Estimates for ideal, clean interfaces

According to ML-predicted r²SCAN+rVV10, cubic Ta (110) on top of hexagonal CaAgAs (10-10) (remark: this method failed a lab check: work of separation) has a work of separation of 2.96 J/m².